1. strontium niobium vanadium oxide SrNbVO6 (No. 12): ML-hybrid DFT (HSE06) E_f -2.83 eV atom⁻¹
2. Al(001)–monazite-type LaPO4(010) interface: ML-r2SCAN+rVV10 with HSE06 band edges electron injection barrier 2.94 eV
3. amorphous Ge68Ta32 oxide: an ML model of a learned potential mass density (ρ) 4.44 g/cm³
4. WDySrKO6 (No. 176), O_i, in the growth that favours it most: ML-r2SCAN with HSE06 band edges (remark: further charges may be stable) formation energy with the Fermi level at midgap 1.96 eV
5. SiGe (90.625% Ge)–AlAs heterointerface, (001) orientation, at the in-plane lattice constant of GaAs: ML-HSE06+SOC (remark: this method failed a lab check) conduction-band offset (AlAs minus Si0.09375Ge0.90625) -0.05 eV
6. Li9Mn10O20 (P1): ML-r2SCAN+U CBM effective mass 6.9 m₀
7. aluminum tungsten oxide Al2WO6 (No. 60), Al_W–W_Al double antisite, charge: 0: ML-r2SCAN+U swap energy ΔE_swap for two nearby atoms 1.74 eV
8. β-Ga2O3–β-(Al0.75In0.25)2O3 heterointerface, (010) orientation, at the in-plane lattice constant of β-In0.25Ga1.75O3: an ML model of a dielectric-dependent hybrid+SOC (remark: this method failed a lab check) conduction-band offset (β-Al1.5In0.5O3 minus β-Ga2O3) 0.86 eV
9. GaP(110) [F-43m]/Zn2V2O7(110) [C2/m] stack: ML-r2SCAN+rVV10 with HSE06 band edges valence-band offset (GaP minus Zn2V2O7) 2.44 eV
10. Zn2TeS (No. 115): ML-G0W0 with spin-orbit coupling predicted E_gap 2.06 eV
11. Al0.125Ga0.875As0.125Sb0.875–AlGaAs (43.75% Al) heterointerface, (001) orientation, at the in-plane lattice constant of InP: ML-HSE06+SOC (remark: this method failed a lab check) conduction-band offset (Al0.4375Ga0.5625As minus Al0.125Ga0.875As0.125Sb0.875) -0.22 eV
12. Si2B7P7 (R3m), (11-20) surface: ML-DFT (r2SCAN) ionisation energy 5.37 eV
13. β-(Al0.375Ga0.625)2O3–β-AlIn0.5Ga0.5O3 heterointerface, (010) orientation, at the in-plane lattice constant of β-Al0.25Ga1.75O3: an ML model of a dielectric-dependent hybrid+SOC (remark: this method failed a lab check) valence-band offset (β-Al0.75Ga1.25O3 minus β-AlIn0.5Ga0.5O3) 0.05 eV
14. β-Al0.25In0.5Ga1.25O3–β-(Al0.125Ga0.875)2O3 heterointerface, (−201) orientation, at the in-plane lattice constant of β-Ga2O3: an ML model of a dielectric-dependent hybrid+SOC (remark: this method failed a lab check) conduction-band offset (β-Al0.25Ga1.75O3 minus β-Al0.25In0.5Ga1.25O3) 0.22 eV
15. Ru5O11(PO4)2 (P21): ML-r2SCAN+U predicted E_gap 0.18 eV
16. amorphous Si0.6Y0.24Sr0.16O1.72: an ML model of a learned potential mass density (ρ) 3.38 g/cm³